Surrogate-model predictions

crystal & symmetry & system & method & result \\
\hline
3C-GaP & - & nearest-neighbor pair of Y in place of one Ga atom and substitutional Na on the Ga sublattice & estimated HSE06 & complex binding energy for total charge -1 0.07 eV \\
monoclinic ZrO2 & P21/c & substitutional C on the O site paired with a single I atom replacing O at nearest-neighbour distance & ML-predicted HSE06 & binding energy for C_O(+6) + I_O(+1) → C_O–I_O(+7) -0.15 eV \\
monoclinic HfO2 & P21/c & Fe at an interstitial site as a nearest neighbour of substitutional O on the Hf site & ML-HSE06 & fixed-charge binding energy (q = +4) 1.05 eV \\
wurtzite AlN & - & Mn_Al-S_N pair & ML-estimated HSE06 & binding energy of the neutral pair 4.03 eV \\
bixbyite In2O3 & Ia-3 & Nb substituting for In directly beside an interstitial Mn atom & ML-estimated HSE06 & binding energy (positive if they attract) (Nb_In(+2) + Mn_i(+2) → Nb_In–Mn_i(+4)) -1.33 eV \\
diamond cubic Si & - & nearest-neighbor pair of a H atom at an interstitial site and a Se_Si substitution & ML-predicted HSE06 & neutral complex dissociation energy 1.68 eV \\
β-Ga2O3 & - & Mo in place of one Ga atom paired with a N atom occupying an O site & ML-estimated HSE06 & energy gain upon Mo_Ga(+3) + N_O(+1) → Mo_Ga–N_O(+4) -0.82 eV \\
zinc-blende SiGe & F-43m & Sn on Ge's site next to a vacancy of Ge, an ordered alloy & estimated HSE06 & complex binding energy with E_F at the conduction band's bottom 0.47 eV \\
θ-Al2O3 & - & Re on Al's site next to interstitial Na & ML-predicted HSE06 & complex binding energy for total charge +1 0.22 eV \\
alpha-quartz SiO2 & P3221 & extra Na atom between lattice sites as a nearest neighbour of substitutional Mg on the Si site & ML-HSE06 & binding energy of the complex formed via Mg_Si(+1) + Na_i(+1) → Mg_Si–Na_i(+2) 0.1 eV \\
α-quartz GeO2 & P3121 & As_Ge-I_O pair & estimated HSE06 & neutral-state association energy 3.26 eV \\
wurtzite GaN & - & Ba occupying one Ga site and Li occupying one Ga site side by side & estimated HSE06 & E_B (neutral) 2.06 eV \\